Surrogate-model predictions

We ran estimated r²SCAN+rVV10 on a hexagonal ScB2(11-20)/cubic ScS(100) stack and found that its work per unit area to separate the interface into two free surfaces is 2.15 J/m². When P63/mmc Nb4AlC3(0001) on Fm-3m Li2O(111) is calculated with estimated r²SCAN+rVV10 (remark: this method failed a lab check: work of separation), the work per unit area to separate the interface into two free surfaces is 1.84 J/m². When a cubic YMg(110)/hexagonal TaSi2(10-10) stack is calculated with estimated r²SCAN+rVV10, the work per unit area to separate the interface into two free surfaces is 2.86 J/m². We ran estimated r²SCAN+rVV10 on a rhombohedral HgIn(01-12)/orthorhombic SrIn2O4(100) stack (remark: this method failed a lab check: work of separation) and found that its work per unit area to separate the interface into two free surfaces is 1.47 J/m². When Ce(111)/SiO2(100) (rutile type) is calculated with estimated r²SCAN+rVV10 (remark: this method failed a lab check: a work of adhesion's change between two substrates), the reversible work per unit area to separate the interface into two free surfaces is 1.28 J/m². When Bi(0001)/TiSi2(001) (C54 type) is calculated with estimated r²SCAN+rVV10 (remark: this method has passed no lab check, and failed one on pairs that react), the reversible work per unit area to separate the interface into two free surfaces is 1.01 J/m². We ran estimated r²SCAN+rVV10 on a hexagonal YCo5(0001)/rhombohedral CaCO3(0001) stack (remark: this method failed a lab check: work of separation) and found that its work per unit area to separate the interface into two free surfaces is 0.97 J/m². We ran estimated r²SCAN+rVV10 on Cmcm KCuO2(110) on R-3m RbHoO2(0001) and found that its work per unit area to separate the interface into two free surfaces is 0.65 J/m². We ran estimated r²SCAN+rVV10 on a hexagonal V2GaC(0001)/tetragonal AgAlTe2(110) stack (remark: this method failed a lab check: work of separation) and found that its work per unit area to separate the interface into two free surfaces is 2.42 J/m². We ran estimated r²SCAN+rVV10 on a cubic NbRh3(100)/cubic LaAlO3(100) stack (remark: this method failed a lab check: work of separation) and found that its work per unit area to separate the interface into two free surfaces is 2.75 J/m². We ran estimated r²SCAN+rVV10 on a cubic Pt(100)/cubic YbHg(100) stack and found that its work per unit area to separate the interface into two free surfaces is 4.42 J/m². We ran estimated r²SCAN+rVV10 on a tetragonal Li2CN2(101)/orthorhombic ThS2(011) stack and found that its work per unit area to separate the interface into two free surfaces is 0.75 J/m². When R-3c Ti2O3(0001) on R-3c InF3(0001) is calculated with estimated r²SCAN+rVV10 (remark: this method failed a lab check: work of separation), the work per unit area to separate the interface into two free surfaces is 2.74 J/m². We ran estimated r²SCAN+rVV10 on P63/mmc Be(0001) on P21/m NbSe3(10-1) and found that its work per unit area to separate the interface into two free surfaces is 0.36 J/m². We ran estimated r²SCAN+rVV10 on a hexagonal Pt2Ge(10-10)/cubic Ta(100) stack and found that its work per unit area to separate the interface into two free surfaces is 5.24 J/m². We ran estimated r²SCAN+rVV10 on a rhombohedral RbIO3(11-20)/rhombohedral RbLaO2(10-14) stack and found that its work per unit area to separate the interface into two free surfaces is 0.61 J/m². When R-3m PtCoO2(11-20) on Fm-3m RbCl(100) is calculated with estimated r²SCAN+rVV10 (remark: this method failed a lab check: work of separation), the work per unit area to separate the interface into two free surfaces is 0.66 J/m². We ran estimated r²SCAN+rVV10 on a monoclinic ScTaO4(110)/cubic C(110) stack and found that its work per unit area to separate the interface into two free surfaces is 1.42 J/m². We ran estimated r²SCAN+rVV10 on Fm-3m TiC(100) on Im-3m Ir3Ge7(100) and found that its work per unit area to separate the interface into two free surfaces is 2 J/m². We ran estimated r²SCAN+rVV10 on a monoclinic NbAs2(20-1)/monoclinic MgMoO4(010) stack (remark: this method failed a lab check: work of separation) and found that its work per unit area to separate the interface into two free surfaces is 0.45 J/m². We ran estimated r²SCAN+rVV10 on Nb(110) on B-ended MoB2(0001) (rhombohedral MoB2 structure) (remark: this method has passed no lab check, and failed one on pairs that react) and found that its reversible work per unit area to separate the interface into two free surfaces is 5.76 J/m². We ran estimated r²SCAN+rVV10 on a cubic YZn(110)/tetragonal BaNb7O9(001) stack and found that its work per unit area to separate the interface into two free surfaces is 1.78 J/m². We ran estimated r²SCAN+rVV10 on a hexagonal Pt2Ge(10-10)/cubic K2PtCl6(100) stack (remark: this method failed a lab check: work of separation) and found that its work per unit area to separate the interface into two free surfaces is 0.45 J/m². When a cubic Pt(111)/tetragonal MnGa(001) stack is calculated with estimated r²SCAN+rVV10, the work per unit area to separate the interface into two free surfaces is 5.26 J/m². When a cubic Ag(110)/orthorhombic Ir2Si(100) stack is calculated with estimated r²SCAN+rVV10, the work per unit area to separate the interface into two free surfaces is 2.8 J/m². When a cubic CoSi2(110)/orthorhombic P(010) stack is calculated with estimated r²SCAN+rVV10 (remark: this method failed a lab check: work of separation), the work per unit area to separate the interface into two free surfaces is 1.13 J/m². When P42/mnm RuO2(100) on Pnma MgB4(101) is calculated with estimated r²SCAN+rVV10 (remark: this method failed a lab check: work of separation), the work per unit area to separate the interface into two free surfaces is 2.76 J/m². We ran estimated r²SCAN+rVV10 on a hexagonal Ti3Al(10-10)/monoclinic Nb6C5(11-1) stack and found that its work per unit area to separate the interface into two free surfaces is 4.26 J/m². We ran estimated r²SCAN+rVV10 on a cubic HoHg(100)/cubic NdSb(100) stack and found that its work per unit area to separate the interface into two free surfaces is 1.75 J/m². We ran estimated r²SCAN+rVV10 on C2/m TaSb2(20-1) on R-3m Sb2Te3(0001) (remark: this method failed a lab check: work of separation) and found that its work per unit area to separate the interface into two free surfaces is 0.37 J/m². We ran estimated r²SCAN+rVV10 on Pm-3m FeCo(110) on Fm-3m Ir2P(110) and found that its work per unit area to separate the interface into two free surfaces is 4.52 J/m². When a hexagonal Ti(0001)/cubic Cs(100) stack is calculated with estimated r²SCAN+rVV10, the work per unit area to separate the interface into two free surfaces is 0.91 J/m².